Task: estimate the ML-r²SCAN result for amorphous Si61La39 oxide (remark: a learned potential made the glass).
Answer: predicted gap with tail states 4.57 eV